Estimates for ideal, clean interfaces

We ran ML-estimated r2SCAN+rVV10 on Immm Na$_{2}$PtO$_{2}$ (010) with a F$\bar{4}$3m ZnS (110) overlayer and found that its work of separation is 0.64 J/m².
When P63/mmc C(0001) on Fm-3m PbS(100) is calculated with ML-estimated r2SCAN+rVV10 (remark: this method failed a lab check: work of separation), the work of separation is 0.36 J/m².
When F$\bar{4}$3m LiZnN (110) with a Pm$\bar{3}$m FeCo (110) overlayer is calculated with ML-estimated r2SCAN+rVV10 (remark: this method failed a lab check: work of separation), the work of separation is 2.49 J/m².
When P4/mmm FePd (101) with a Pbcn W$_{2}$C (010) overlayer is calculated with ML-estimated r2SCAN+rVV10, the work of separation is 3.95 J/m².
When Fm-3m NdTe(100) on P-6m2 NbN(10-10) is calculated with ML-estimated r2SCAN+rVV10, the work of separation is 1.61 J/m².
We ran ML-estimated r2SCAN+rVV10 on I4$_{1}$/amd Sn (100) with a P6$_{3}$/mmc Ta$_{3}$AlC$_{2}$ (0001) overlayer and found that its work of separation is 3.18 J/m².
We ran ML-estimated r2SCAN+rVV10 on Pm$\bar{3}$m YPd$_{3}$ (110) with a Pm$\bar{3}$n W (110) overlayer and found that its work of separation is 4.47 J/m².
We ran ML-estimated r2SCAN+rVV10 on Pnma Sr$_{3}$GeO (100) with a P2$_{1}$/c As$_{2}$S$_{3}$ (010) overlayer and found that its work of separation is 1.27 J/m².
We ran ML-estimated r2SCAN+rVV10 on Fm$\bar{3}$m SrO (100) with a Cmcm Zr$_{3}$AlN (001) overlayer (remark: this method failed a lab check: work of separation) and found that its work of separation is 0.97 J/m².
When Fm$\bar{3}$m Cu (100) with a Fd$\bar{3}$m ZrW$_{2}$ (111) overlayer is calculated with ML-estimated r2SCAN+rVV10, the work of separation is 4.2 J/m².
We ran ML-estimated r2SCAN+rVV10 on I$\bar{4}$ ZnGa$_{2}$Te$_{4}$ (100) with an I4/mmm XeF$_{2}$ (101) overlayer and found that its work of separation is 0.15 J/m².
We ran ML-estimated r2SCAN+rVV10 on Cmcm VB (010) with a Pm$\bar{3}$m SmRh (110) overlayer and found that its work of separation is 3.95 J/m².
We ran ML-estimated r2SCAN+rVV10 on P-3m1 CaCd2As2(0001) on R3m MoS2(0001) and found that its work of separation is 0.48 J/m².
When Fd$\bar{3}$m LuIr$_{2}$ (100) with a P$\bar{3}$m1 Sb$_{2}$Te (0001) overlayer is calculated with ML-estimated r2SCAN+rVV10, the work of separation is 2.23 J/m².
We ran ML-estimated r2SCAN+rVV10 on P2$_{1}$2$_{1}$2$_{1}$ GeF$_{2}$ (101) with a Pnma BaCO$_{3}$ (100) overlayer and found that its work of separation is 0.59 J/m².
When Pm-3m PrCd(111) on I4/mmm Sr2ZnN2(001) is calculated with ML-estimated r2SCAN+rVV10 (remark: this method failed a lab check: work of separation), the work of separation is 1.35 J/m².
We ran ML-estimated r2SCAN+rVV10 on P6$_{3}$/mmc Ti (0001) with a P6/mmm ThIr$_{5}$ (10$\bar{1}$0) overlayer and found that its work of separation is 6.09 J/m².
We ran ML-estimated r2SCAN+rVV10 on P6/mmm BaAg$_{5}$ (0001) with a P6$_{3}$/mmc Tc (0001) overlayer and found that its work of separation is 2.63 J/m².
We ran ML-estimated r2SCAN+rVV10 on Fm-3m YB12(100) on Pnma Ba3GeO(010) (remark: this method failed a lab check: work of separation) and found that its work of separation is 1.57 J/m².
When Pnma LaBO3(011) on P63/mmc K3P(0001) is calculated with ML-estimated r2SCAN+rVV10, the work of separation is 0.97 J/m².
When I4/mmm WSi2(001) on P63/mmc Ti2AlC(0001) is calculated with ML-estimated r2SCAN+rVV10, the work of separation is 4.84 J/m².
We ran ML-estimated r2SCAN+rVV10 on P$\bar{4}$2$_{1}$m BaTe$_{3}$ (101) with a F$\bar{4}$3m InSb (111)A overlayer and found that its work of separation is 0.49 J/m².
We ran ML-estimated r2SCAN+rVV10 on Pa$\bar{3}$ PdAs$_{2}$ (111) with a Fd$\bar{3}$m ScNi$_{2}$ (111) overlayer and found that its work of separation is 3.73 J/m².
We ran ML-estimated r2SCAN+rVV10 on I4/mmm Ba$_{4}$As$_{2}$O (001) with a Pbam Ru$_{5}$Si$_{3}$ (010) overlayer (remark: this method failed a lab check: work of separation) and found that its work of separation is 1.91 J/m².
When Cmcm ScSi (010) with a Pm$\bar{3}$m YB$_{6}$ (110) overlayer is calculated with ML-estimated r2SCAN+rVV10, the work of separation is 3.4 J/m².
We ran ML-estimated r2SCAN+rVV10 on P4/mbm Hf3Si2(110) on P63mc CdS(11-20) (remark: this method failed a lab check: work of separation) and found that its work of separation is 2.75 J/m².
We ran ML-estimated r2SCAN+rVV10 on Pm-3m HoHg(111) on P63/mmc Os(10-11) and found that its work of separation is 3.79 J/m².
We ran ML-estimated r2SCAN+rVV10 on a Tl (0001) coating on YAlO$_{3}$ (100) (orthorhombic perovskite structure) (remark: this method failed a lab check: a work of adhesion's change between two substrates) and found that its work of separation is 0.62 J/m².
When Fm-3m Li2Te(111) on R-3m Sr3P2O8(0001) is calculated with ML-estimated r2SCAN+rVV10, the work of separation is 0.68 J/m².
When an Y (0001) coating on B-terminated ScB$_{2}$ (11$\bar{2}$1) (aluminium diboride structure) is calculated with ML-estimated r2SCAN+rVV10 (remark: this method has passed no lab check, and failed one on pairs that react), the work of separation is 3.85 J/m².
We ran ML-estimated r2SCAN+rVV10 on P-3m1 SrMg2Sb2(10-11) on I4/mmm RbAgO(110) and found that its work of separation is 0.61 J/m².
We ran ML-estimated r2SCAN+rVV10 on Pnnm PtGe2(101) on Pm-3m VIr3(110) and found that its work of separation is 3.53 J/m².